Approximate values from a learned model for real and hypothetical materials (not first-principles results):

Crystal; Symmetry; System; Theory; Remark; Result
Mn; P4132; dilute Si solute; ML-DFT (r2SCAN); -; heat of solution from its element -0.84 eV
skutterudite CeOs4As12; -; -; ML-DFT (r2SCAN); -; shear modulus 98 GPa
a-Ta17.9Hf7Si5.5O69.7; -; -; ML-r2SCAN with HSE06's shift; "a learned potential made the glass; this method failed a lab check"; estimated Tauc gap 4.88 eV
stack of two SrHfCl6 monolayers; -; -; ML-r2SCAN+rVV10; this method failed a lab check; work of separation 0.221 J/m²
WO2(PoO3); P21/m; -; ML-r2SCAN+D4; -; static permittivity 35.3
Ho2Cr5CuB12; Pbam; -; ML-DFT (r2SCAN); -; plasma frequency 1.47 eV
Fe2NS2; P-3m1; -; ML-DFT (r2SCAN); -; shear modulus 19.8 GPa
Ba2In2Ag3Pd; P-6m2; -; ML-DFT (r2SCAN); -; estimated band gap 0.00 eV
Li8CaMg10Sb2P8; F-43m; -; ML-hybrid DFT (HSE06); -; estimated band gap 1.76 eV
Ca9Bi2Te6; P-3m1; neutral Te monovacancy, tellurium chemical potential at its upper limit; ML-r2SCAN+rVV10; -; defect formation energy 4.47 eV
MnNb3O6; R-3; O monovacancy; ML-DD-RSH-CAM; further charges may be stable; transition level above valence band (+1/0) 0.54 eV
ZrTeS4; P2/m; -; ML-r2SCAN+rVV10; -; hole mass 0.46 m_e
BaPdS2; Cmcm; -; ML-r2SCAN+rVV10; -; bulk modulus 49.1 GPa
C8Br12N12; P21; -; ML-r2SCAN+rVV10; -; mean electron mass 4.2 electron masses
Ag2GeSiS4; Pmn21; neutral Ag vacancy, Ag-rich; ML-DFT (r2SCAN); -; defect formation energy 0.70 eV
TiC in contact with Si(111); -; -; ML-r2SCAN with HSE06 band edges; this method failed a lab check; electron barrier 0.34 eV
MgZnS2; P-4m2; (001) surface; ML-r2SCAN+rVV10; -; ionization potential 6.48 eV
NiAl(110)/CaTe(100) interface; -; -; ML-r2SCAN+rVV10 with HSE06 band edges; this method failed a lab check; electron barrier 0.85 eV
LaLu0.75In0.25O3/BaTiO3 interface, coherently strained to (001)-oriented LaScO3; -; -; an ML model of a dielectric-dependent hybrid + spin-orbit coupling; this method failed a lab check; electron barrier from the first layer into the second -3.10 eV
CePaN2Se; I4mm; -; ML-hybrid DFT (HSE06); -; estimated band gap 1.67 eV
Tl(0001)/MoTe2 monolayer; -; -; ML-r2SCAN+rVV10 with HSE06 band edges; this method failed a lab check; electron barrier 0.35 eV
IrO2(110)/SnO monolayer; -; -; ML-r2SCAN+rVV10 with HSE06 band edges; this method failed a lab check; electron barrier 2.24 eV
Sc4AlIn7P12; P1; -; ML-DFT (r2SCAN); -; electronic permittivity by r2SCAN 9.7
HfNi2Ga on InP(001); -; -; ML-DFT (r2SCAN); -; interface energy 0.19 J/m²